Task: estimate the ML-r2SCAN with HSE06 band edges result for the point defect V_S in triclinic WS₃ [P-1] (under the most favorable growth conditions for the defect) (remark: further charges may be stable).
Answer: ΔH_f (E_F = E_VBM + E_g/2) 0.84 eV

Q: What does ML-r2SCAN with HSE06 band edges give for the point defect Al_Hf in orthorhombic HfO₂ [Pnma] (under the most favorable growth conditions for the defect) (remark: further charges may be stable)?
A: The ΔH_f (E_F = E_VBM + E_g/2) is 1.73 eV.

Q: What does ML-r2SCAN with HSE06 band edges give for K on Ba's site in BaO [P63/mmc] (in the growth that favours it most) (remark: further charges may be stable)?
A: The ΔH_f (E_F = E_VBM + E_g/2) is -0.78 eV.

Task: estimate the ML-r2SCAN+rVV10 with HSE06 band edges result for the point defect Se_As in rhombohedral CdIn₄As₄S [R3m] (under the most favorable growth conditions for the defect) (remark: further charges may be stable).
Answer: ΔH_f (E_F = E_VBM + E_g/2) -0.31 eV

Q: What does ML-r2SCAN with HSE06 band edges give for the point defect Pb_Sb in tetragonal PbSb₂O₄ [P4₂/mbc] (under the most favorable growth conditions for the defect) (remark: further charges may be stable)?
A: The ΔH_f (E_F = E_VBM + E_g/2) is 0.60 eV.

Task: estimate the ML-r2SCAN with HSE06 band edges result for the point defect Mn_W in tetragonal Ba₂CaWO₆ [I4/m] (under the most favorable growth conditions for the defect) (remark: further charges may be stable).
Answer: ΔH_f (E_F = E_VBM + E_g/2) 0.41 eV

Q: What does ML-r2SCAN with HSE06 band edges give for the point defect N_H in monoclinic C₁₂H₁₂N₄ [P2₁/c] (under the most favorable growth conditions for the defect) (remark: further charges may be stable)?
A: The ΔH_f (E_F = E_VBM + E_g/2) is 0.50 eV.

Q: What does an ML model of the study of a defect (r2SCAN, against HSE06's band edges) give for interstitial H in BaSrO2 [R-3m] (remark: further charges may be stable)?
A: The defect formation enthalpy at mid-gap E_F under the growth conditions most favourable to the defect is 0.50 eV.